Q: What does ML-r²SCAN shifted to the HSE06 gap give for Ti2CuAsPO10 in P21/c?
A: The direct optical absorption coefficient α at λ = 589 nm is 0.0 per μm.

Task: estimate the ML-r²SCAN+rVV10 shifted to the HSE06 gap result for C3H2NaN5O5 in P2_1/c.
Answer: direct optical absorption coefficient α at λ = 589 nm 0.0 per μm

Task: estimate the ML-r²SCAN+rVV10 shifted to the HSE06 gap result for SrCuSnAs3S3 in P2_1/c.
Answer: direct optical absorption coefficient α at λ = 589 nm 9.4 per μm

Task: estimate the ML-r²SCAN shifted to the HSE06 gap result for YRhO3 in Pnma.
Answer: direct optical absorption coefficient α at λ = 589 nm 0.0 per μm

Task: estimate the ML-r²SCAN+U shifted to the HSE06 gap result for Gd10V10Cu7O43 in C2.
Answer: direct optical absorption coefficient α at λ = 589 nm 2.2 per μm

Task: estimate the ML-r²SCAN+rVV10 shifted to the HSE06 gap result for KAsBr4 in I4/mcm.
Answer: direct optical absorption coefficient α at λ = 589 nm 0.0 per μm

Q: What does ML-r²SCAN shifted to the HSE06 gap with spin–orbit coupling give for Ba8AuP5 in I-4?
A: The direct optical absorption coefficient α at λ = 589 nm is 25.8 per μm.

Task: estimate the ML-r²SCAN+U shifted to the HSE06 gap result for NaCoHfO4 in P4_122.
Answer: direct optical absorption coefficient α at λ = 589 nm 0.0 per μm

Q: What does ML-r²SCAN+U+rVV10 shifted to the HSE06 gap give for NaMoHBr6 in C2?
A: The direct optical absorption coefficient α at λ = 589 nm is 13.8 per μm.

Q: What does ML-r²SCAN shifted to the HSE06 gap give for CuNiF4 in C2/c?
A: The direct optical absorption coefficient α at λ = 589 nm is 0.0 per μm.

Task: estimate the ML-r²SCAN+rVV10 shifted to the HSE06 gap result for Sr4N2AtBr in R-3m.
Answer: direct optical absorption coefficient α at λ = 589 nm 0.0 per μm

Task: estimate the ML-r²SCAN shifted to the HSE06 gap result for MgPb(SO4)2 in P-3m1.
Answer: direct optical absorption coefficient α at λ = 589 nm 0.0 per μm